ML estimates for real and hypothetical materials (not first-principles results).

Within ML-DFT-r2SCAN, ordered Hf0.5Zr0.5Si (Pmn2_1) is found to have a plasma energy of 2.77 eV. Eu_Ca in Ca2Sc2O5 (Pbam) (in the growth that favours it most) was studied in ML-r2SCAN with HSE06 band edges (remark: further charges may be stable), where its ΔHf (EF = E_VBM + Eg/2) equals -0.35 eV. Zr3Zn (110) (Pm-3n) was studied in ML-DFT-r2SCAN, where its surface energy equals 1.87 J/m2. CsCr5Se8 (100) (C2/m) was studied in ML-DFT-r2SCAN, where its ionization energy equals 3.99 eV. Within ML-r2SCAN+rVV10, BiTiSe2 (C2/c) is found to have a shear modulus of 19.3 GPa. Within ML-DFT-PBEsol, MnSi (110) (P2_13) is found to have a work function Φ of 5.07 eV. Within an ML model of a dielectric-dependent hybrid with spin–orbit coupling, a SrSnxTi1−xO3 (x = 0.5)/SrTiO3 heterostructure, strained to PbZr0.5Hf0.5O3 (001) (remark: this method failed a lab check) is found to have a conduction band offset of the second layer with respect to the first layer of -1.06 eV. Within ML-DFT-r2SCAN, TiMn5N3 (170) (Cmmm) is found to have a surface energy of 1.48 J/m2.